Output of a DFT surrogate for known or invented materials.

[ML-r²SCAN] orthorhombic SbAsPS7 (Pna21): average electron effective mass = 1.89 mₑ
[ML-r²SCAN+rVV10] monoclinic PbBiFCl4 (C2/m): average electron effective mass = 0.79 mₑ
[ML-r²SCAN] monoclinic Fr3KZn2Pb2 (Pm): average electron effective mass = 0.53 mₑ
[ML-r²SCAN] monoclinic K3Sb4MoH7Ir2 (C2/c): average electron effective mass = 0.85 mₑ
[ML-r²SCAN+rVV10] monoclinic C2H12FN6O3P (Cm): average electron effective mass = 1.30 mₑ
[ML-r²SCAN+rVV10] trigonal Sr4Lu4In3Cu3O16 (P3m1): average electron effective mass = 0.53 mₑ
[ML-r²SCAN+rVV10] monoclinic K(C6H4N2)2(NS3) (C2): average electron effective mass = 4.9 mₑ
[ML-r²SCAN+rVV10] monoclinic C4H5N2O3P (P21/c): average electron effective mass = 5.0 mₑ